Values estimated by a neural network for known or invented materials (not calculations):

ML-r²SCAN gives a (0 1 0)-oriented surface of monoclinic SiO(SO4) (C2/c, #15) a filled surface-state level above Ev of 0.6 eV.

ML-r²SCAN predicts that a (10-11)-oriented surface of rhombohedral Mg7Sn(BO3)6 (R-3, #148) has a filled surface-state level above Ev of 1.1 eV.

ML-r²SCAN gives a (1 1 1)-oriented surface of δ-gallium(III) oxide a filled surface-state level above Ev of 0.42 eV.

ML-r²SCAN+U gives a (21-31)-oriented surface of rhombohedral GaCr(BO3)2 (R-3, #148) a filled surface-state level above Ev of 0.6 eV.

ML-r²SCAN+rVV10 predicts that a (1 0 1)-oriented surface of orthorhombic mercury lanthanum sodium telluride HgLaNaTe3 (Pnma, #62) has a filled surface-state level above Ev of 0.33 eV.

ML-r²SCAN gives a (1 0 0)-oriented surface of monoclinic radium bismuth chloride RaBi2Cl8 (C2/m, #12) a filled surface-state level above Ev of 0.16 eV.

ML-r²SCAN gives a (01-12)-oriented surface of rhombohedral yttrium magnesium titanium telluride Y3Mg2TiTe8 (R-3m, #166) a filled surface-state level above Ev of 0.22 eV.

ML-r²SCAN predicts that a (0 1 0)-oriented surface of orthorhombic copper diphosphide (CuP2) (Pna21, #33) has a filled surface-state level above Ev of 0.18 eV.

ML-r²SCAN gives the (001) surface of BaSO4 (Cmcm) a filled surface-state level above Ev of 0.32 eV.

ML-r²SCAN+rVV10 predicts that the (20-1) surface of K3LaBi2S6 (C2/m) has a filled surface-state level above Ev of 0.19 eV.

ML-r²SCAN gives the (11-20) surface of YInO3 (P63cm) a filled surface-state level above Ev of 0.30 eV.

ML-r²SCAN gives a (10-15)-oriented surface of trigonal barium yttrium molybdenum oxide Ba3Y2MoO9 (P-3m1, #164) a filled surface-state level above Ev of 0.44 eV.

ML-r²SCAN+U predicts that a (1 1 0)-oriented surface of monoclinic calcium molybdate (CaMoO4) (P2/c, #13) has a filled surface-state level above Ev of 0.28 eV.

ML-r²SCAN gives the (010) surface of Sr2ScAlO5 (Cmc21) a filled surface-state level above Ev of 1.0 eV.

ML-r²SCAN predicts that a (1 0 0)-oriented surface of orthorhombic calcium lead oxide Ca3Pb2O7 (Cmcm, #63) has a filled surface-state level above Ev of 0.24 eV.

ML-r²SCAN predicts that a (0 1 1)-oriented surface of orthorhombic Sr2VO4F (Pbcm, #57) has a filled surface-state level above Ev of 0.31 eV.

ML-r²SCAN+U predicts that the (110) surface of Y2NiPO6 (P21/m) has a filled surface-state level above Ev of 0.20 eV.

ML-r²SCAN gives a (0 0 1)-oriented surface of orthorhombic barium hydroxide (Ba(OH)2) (Pnma, #62) a filled surface-state level above Ev of 0.27 eV.

ML-r²SCAN+rVV10 gives a (1 0 1)-oriented surface of tetragonal Sr8ZnSb2O6 (I4/mmm, #139) a filled surface-state level above Ev of 0.31 eV.

ML-r²SCAN+U predicts that the (10-14) surface of AlGaF6 (R-3) has a filled surface-state level above Ev of 2.3 eV.

ML-r²SCAN gives a (10-12)-oriented surface of trigonal thallium scandium tungsten oxide TlScW2O8 (P-3m1, #164) a filled surface-state level above Ev of 0.48 eV.

ML-r²SCAN predicts that a (11-20)-oriented surface of trigonal rubidium palladium boride Rb2PdB2 (P-3m1, #164) has a filled surface-state level above Ev of 0.25 eV.

ML-r²SCAN+rVV10 predicts that the (101) surface of K2ReF3Cl3 (Pnma) has a filled surface-state level above Ev of 0.38 eV.

ML-r²SCAN gives a (0 1 1)-oriented surface of triclinic strontium hafnate (SrHfO3) (P-1, #2) a filled surface-state level above Ev of 0.36 eV.

ML-r²SCAN+U predicts that a (11-20)-oriented surface of rhombohedral Fe3O3(AsO4) (R3m, #160) has a filled surface-state level above Ev of 0.35 eV.

ML-r²SCAN+rVV10 predicts that a (3 1 0)-oriented surface of orthorhombic barium indium aluminum telluride Ba2InAlTe5 (Cmc21, #36) has a filled surface-state level above Ev of 0.26 eV.

ML-r²SCAN predicts that a (1 0 0)-oriented surface of monoclinic strontium tetrafluoroborate (Sr(BF4)2) (C2/m, #12) has a filled surface-state level above Ev of 0.54 eV.

ML-r²SCAN gives the (010) surface of Rb2Ga2O(CoO3)2 (P21/c) a filled surface-state level above Ev of 0.49 eV.

ML-r²SCAN predicts that a (0 0 1)-oriented surface of orthorhombic palladium gallium sulfide PdGaS (Pbca, #61) has a filled surface-state level above Ev of 0.18 eV.

ML-r²SCAN predicts that a (1 0 1)-oriented surface of orthorhombic sodium cyanide (NaCN) (Pmmn, #59) has a filled surface-state level above Ev of 0.15 eV.

ML-r²SCAN gives a (1 0 0)-oriented surface of matlockite-type BaClH a filled surface-state level above Ev of 0.18 eV.

ML-r²SCAN predicts that a (1 0 0)-oriented surface of cubic magnesium orthosilicate (Mg2SiO4) (Fd-3m, #227) has a filled surface-state level above Ev of 1.3 eV.